Machine-learning estimates, not calculations

crystal & space group & case & functional & remark & result \\
\hline
θ-Al2O3 & C2/m & Hf at an Al site paired with substitutional Sb on the Al sublattice & ML-HSE06 & shallow levels aren't counted & (0/-1) level measured from the valence band maximum 5.36 eV \\
zircon, ZrSiO4 & - & substitutional Al on the Si site next to one Ni atom in an interstitial position & ML-HSE06 & shallow levels aren't counted & ε(0/-1) referenced to the valence band edge 4.09 eV \\
monoclinic Ga2O3 & - & 1NN complex of a single Ca atom replacing Ga with substitutional B on the Ga site & ML-predicted HSE06 & shallow levels aren't counted & E(0/-1) − E_VBM 1.26 eV \\
hexagonal La2O3 & - & V_O-Fe_i complex & surrogate HSE06 & shallow levels aren't counted & location of ε(0/-2) above the valence band edge 4.83 eV \\